Surrogate-model predictions

estimated r²SCAN+rVV10 gives cubic TiN(100) deposited on tetragonal AgAlS2(101) (remark: this method failed a lab check: work of separation) a work of separation of 1.11 J/m2. estimated r²SCAN+rVV10 gives hexagonal CrSb(0001) deposited on SiO2(001) [I-42d] (remark: this method failed a lab check: work of separation) a work of separation of 1.92 J/m2. estimated r²SCAN+rVV10 predicts that orthorhombic MgTi2O5(110) deposited on rhombohedral AlF3(01-12) has a work of separation of 1.06 J/m2. estimated r²SCAN+rVV10 predicts that cubic LaMg2(111) deposited on orthorhombic CaTi2O4(021) has a work of separation of 2.64 J/m2. estimated r²SCAN+rVV10 predicts that cubic NaCl(100) deposited on NaCl-type NaI(100) has a work of separation of 0.18 J/m2. estimated r²SCAN+rVV10 gives NaCl-type LiI(100) deposited on cubic InAs(110) a work of separation of 0.36 J/m2. estimated r²SCAN+rVV10 predicts that Cmcm BaZnOS(011) on R-3m KErS2(0001) has a work of separation of 0.83 J/m2. estimated r²SCAN+rVV10 predicts that anti-ThCr2Si2-type La2BiO2(101) deposited on orthorhombic Ti6Ge5(010) has a work of separation of 1.87 J/m2. estimated r²SCAN+rVV10 gives Pa-3 PdSb2(110) on Fm-3m DyH2(111) a work of separation of 1.79 J/m2. estimated r²SCAN+rVV10 predicts that hexagonal CdSe(11-20) deposited on M-fergusonite PrNbO4(22-1) has a work of separation of 0.77 J/m2. estimated r²SCAN+rVV10 predicts that body-centered tetragonal Pa(101) deposited on rhombohedral SrCN2(01-12) (remark: this method failed a lab check: work of separation) has a work of separation of 1.17 J/m2. estimated r²SCAN+rVV10 gives orthorhombic ZrGeTe4(010) deposited on orthorhombic CuSbS2(001) a work of separation of 0.24 J/m2.